Estimated by a model fitted to DFT

Within surrogate HSE06, Pd on Si's site next to interstitial H in 4H-SiC (space group P63mc) is found to have a pair binding energy at total charge -1 of 2.25 eV.
The nearest-neighbour configuration of the Ni_i defect and the Mn_i defect in HfO2 (space group Pca21) was studied in ML-predicted HSE06, where its charge-conserving binding energy for Mn_i(+4) + Ni_i(+2) → Mn_i–Ni_i(+6) equals -1.29 eV.
Within ML-predicted HSE06, Ga at a Ti site next to an extra, interstitial Be atom in antiferrodistortive SrTiO3 is found to have a binding energy associated with Ga_Ti(0) + Be_i(+2) → Ga_Ti–Be_i(+2) of 0.21 eV.
The nearest-neighbour configuration of the Cu-on-Zr substitution and Al at a site normally held by Zr in zircon (ZrSiO4) was studied in estimated HSE06, where its binding energy (positive if they attract) (between neutral defects) equals 0.92 eV.
Within surrogate HSE, the complex formed by germanium-site beryllium and interstitial vanadium in zincblende SiGe (ordered alloy) is found to have an E_bind for neutral pair from neutral constituents (positive = bound) of 2.84 eV.
Br replacing a N atom paired with an Y atom occupying a Ga site in wurtzite GaN was studied in surrogate HSE06, where its stabilization energy of the pair in Br_N(0) + Y_Ga(0) → Br_N–Y_Ga(0) equals 0.09 eV.
Within surrogate HSE06, one Sc atom in place of a host Zr atom paired with an extra O atom between lattice sites at nearest-neighbour distance in monoclinic ZrO2 is found to have a binding energy at E_F = mid-gap of -0.07 eV.
Within ML-HSE06, F on O's site next to Sn on Si's site in orthorhombic Si2N2O is found to have an association energy for F_O(-1) + Sn_Si(0) → F_O–Sn_Si(-1) of 2.1 eV.